formula	space group	functional	remark	predicted optical absorption onset relative to Eg [eV]
Tb7LuBr12	C2/c	ML-r²SCAN+rVV10 shifted to the HSE06 gap	4f levels left out	0.133
YRbAs₂O₇	P1̄, no. 2	ML-r²SCAN shifted to the HSE06 gap	-	0.468
zinc indium oxide (Zn₂In₂O₅)	P6̄, no. 174	ML-r²SCAN+rVV10 shifted to the HSE06 gap	-	0.110
potassium cerium tin selenide (K₆CeSnSe₉)	C2, no. 5	ML-r²SCAN shifted to the HSE06 gap + spin-orbit coupling	-	0.063
YLa₂Sb₃O₁₂	P2/c, no. 13	ML-r²SCAN shifted to the HSE06 gap	-	0.344
C₁₂N₂F₁₀	C2/c, no. 15	ML-r²SCAN+rVV10 shifted to the HSE06 gap	-	0.129
Mg₂CdSbBr₃	Pm, no. 6	ML-r²SCAN+rVV10 shifted to the HSE06 gap	-	0.533
C₁₅Li₁₃BrF₂N₂O₃	P1̄, no. 2	ML-r²SCAN+rVV10 shifted to the HSE06 gap	-	0.217